Machine-learning estimates, not calculations

ML-predicted HSE06 predicts that a nearest-neighbor Sb_Ga–Ga_i pair in gallium mononitride has a binding energy of the complex for (Sb_Ga-Ga_i)••• from Sb_Ga•• + Ga_i• (positive if bound) of -0.89 eV.
estimated HSE06 predicts that a nearest-neighbor V_O–K_i pair in alpha-quartz silicon(IV) oxide (space group P3221, no. 154) has a binding energy of the complex for p-type limit, EF = Ev (positive if bound) of -1.18 eV.
estimated HSE06 predicts that a nearest-neighbor Na_Hf–S_O pair in hafnium(IV) silicate (space group I41/amd, no. 141) has a binding energy of the complex for (Na_Hf-S_O)′′′ from Na_Hf′′′ + S_O× (positive if bound) of 0.6 eV.
ML-estimated HSE06 predicts that a nearest-neighbor O_N–Te_N pair in aluminium nitride has a binding energy of the complex for (O_N-Te_N)× from O_N′ + Te_N• (positive if bound) of 1.54 eV.
surrogate HSE06 gives a nearest-neighbor F_O–Mn_Al pair in alpha-aluminum(III) oxide a binding energy of the complex for (F_O-Mn_Al)• from F_O• + Mn_Al× (positive if bound) of 0.25 eV.
ML-predicted HSE06 predicts that Mg on Hf's site next to interstitial O in monoclinic HfO2 (space group P21/c) has a binding energy of the complex for n-type limit, EF = Ec (positive if bound) of -0.52 eV.
ML-estimated HSE06 gives a nearest-neighbor Cl_O–Be_i pair in monoclinic zirconium(IV) oxide a binding energy of the complex for (Cl_O-Be_i)••••• from Cl_O••• + Be_i•• (positive if bound) of -0.76 eV.
estimated HSE06 gives a nearest-neighbor N_B–P_N pair in hexagonal boron nitride a binding energy of the complex for (N_B-P_N)• from N_B• + P_N× (positive if bound) of 2.81 eV.
ML-estimated HSE06 predicts that a nearest-neighbor Cr_Ge–V_Ge pair in germanium has a binding energy of the complex for (Cr_Ge-V_Ge)′′ from Cr_Ge× + V_Ge′′ (positive if bound) of 1.03 eV.
ML-estimated HSE06 predicts that N on O's site next to Te on O's site in β-Ga2O3 (space group C2/m) has a binding energy of the complex for (N_O-Te_O)• from N_O• + Te_O× (positive if bound) of 1.31 eV.
estimated HSE06 gives a nearest-neighbor N_O–Mn_i pair in hexagonal germanium(IV) oxide a binding energy of the complex for (N_O-Mn_i)•• from N_O× + Mn_i•• (positive if bound) of 0.92 eV.
surrogate HSE06 predicts that a nearest-neighbor Sb_B–Si_B pair in cubic boron monoarsenide has a binding energy of the complex for (Sb_B-Si_B)••• from Sb_B•• + Si_B• (positive if bound) of -0.92 eV.
ML-estimated HSE06 predicts that a nearest-neighbor Hf_Ga–P_As pair in gallium monoarsenide has a binding energy of the complex for neutral pair from neutral constituents (positive if bound) of 0.04 eV.
ML-estimated HSE06 predicts that a nearest-neighbor Mo_Sn–Ta_Sn pair in rutile tin(IV) oxide has a binding energy of the complex for (Mo_Sn-Ta_Sn)•• from Mo_Sn• + Ta_Sn• (positive if bound) of -0.23 eV.
estimated HSE06 predicts that a nearest-neighbor Ga_In–Cl_i pair in c-diindium trioxide has a binding energy of the complex for (Ga_In-Cl_i)•• from Ga_In• + Cl_i• (positive if bound) of 0.27 eV.
ML-HSE06 gives P on Si's site next to interstitial vanadium (V, which isn't a vacancy) in diamond cubic Si (space group Fd-3m) a binding energy of the complex for (P_Si-vanadium_i)• from P_Si• + vanadium_i× (positive if bound) of 0.19 eV.